Estimates, from a fitted model

For each compound: ML-estimated mean atomic volume [Å³]; ML-estimated bulk modulus B [GPa]; ML-estimated highest phonon frequency [cm⁻¹]; ML-estimated characteristic Debye temperature [kelvin]; ML-estimated hardness [GPa]
Cr4Cu8Cl6O11, 14.69, 50, 759, 304, 4.05
NaMn3CuCl24Se4O24, 21.0, 13, 994, 185, 1.28
Ce3Sb4Pt7, 20.6, 130, 188, 196, 4.03
CdH2, 12.43, 28, 1407, 243, 1.34
C3H3PYCl2, 16.26, 15, 2929, 226, 1.98
Rb0.04Cs0.96Si (P-43n), 38.9, 14, 478, 143, 1.36
Sr2Mg5Si8O22Cl2, 12.62, 100, 1118, 579, 6.5
KPH2Br2O9 (P21), 13.85, 20, 1753, 271, 1.91
TbV0.2H2C2.8S9O5, 19.58, 14, 2230, 227, 1.78
Na4Sn2O5, 14.22, 56, 606, 376, 3.52
Tl1.92Dy2Cu2.08Se5, 24.5, 41, 196, 184, 1.75
Li5HfAs3, 17.33, 45, 397, 333, 4.47
Sr2DyNbO6, 14.10, 140, 789, 444, 7.4
RbSeAg (Pmma), 29.2, 25, 160, 166, 0.56
CaSr2P4H6O16, 11.03, 56, 2302, 444, 3.03
InC4PO10, 15.05, 23, 1966, 277, 3.72
Se2S5, 26.0, 10, 440, 164, 0.55
DyInMo2H2O9, 12.98, 70, 1763, 336, 5.3
NO2PF6, 12.92, 11, 1999, 234, 1.03
Li7CBr12, 24.7, 17, 621, 169, 0.58
Lu3BAl, 21.5, 78, 484, 263, 5.2
V2Pd2Se2O11 (P21/m), 13.52, 38, 952, 289, 4.06
MnN4O12, 13.42, 17, 1757, 263, 1.49
CaY2GeS5 (I4/mcm), 22.4, 64, 355, 322, 3.30
La2Mo5O13 (P-1), 12.68, 140, 812, 442, 7.8
H3PbBrN2, 14.65, 20, 3156, 180, 0.89
CsLiNiSe3, 27.1, 20, 360, 163, 1.48
Ho2Co12Ta7, 14.24, 200, 327, 335, 11.9
Na3AuCl6, 24.5, 19, 332, 180, 0.82
CsPbSiSe3F, 28.9, 20, 593, 150, 1.46
Cs3MoBrO4 (P4/nmm), 26.2, 20, 889, 159, 1.33
Cs2FeC4O4 (Fddd), 19.52, 31, 1860, 241, 3.35